Estimates, from a fitted model

Columns: ML-estimated bulk modulus [GPa]; ML-estimated total thermal conductivity [W/(m K)]; ML-estimated highest optical mode frequency [cm⁻¹]
CaSnO2: 52 3.88 574
Al2Mo3N: 240 6.7 605
Li2OsO4 (P-62m, hexagonal): 70 3.20 817
K0.4Na0.6BrO3: 25 1.24 826
ZnCr1.8In0.2S4: 90 3.73 396
Nb3Al6AgMo3O26: 120 2.07 1014
Hg4Sb3: 36 6.4 157
Na2SrSi2O6: 65 1.65 1035
Ir3C: 350 28.8 525
BaCe2Te4: 39 0.78 162
AlP2: 80 8.5 481
HfNbP: 180 19.2 393
Gd2NiGa2O7: 170 3.07 727
MnAg0.1Cu0.9As: 74 2.43 242
RbInO2 (Fm-3m, cubic): 100 4.05 475
Rb2Fe3S3O10: 43 2.00 1064
N2VSi0.95C0.05S5: 18 3.22 1264
FeMnGaCr: 130 11.3 287
Zn2Os2O7: 190 5.8 723
Ag3AuO2: 75 2.02 557
Si0.05PtGe6C1.95O9: 52 4.13 1246
H12Li2NiO14S2: 34 1.67 3275
CoClTe: 36 2.83 310
Co0.05C0.95W: 400 42.1 723